Calculated results with some random noise added

{"compound": "SiC", "system": "+3 state of Ga atom at an interstitial site, 4H", "method": "approximate r2SCAN", "hopping barrier for long-range diffusion (within the (0 0 1) plane) [eV]": 1.58}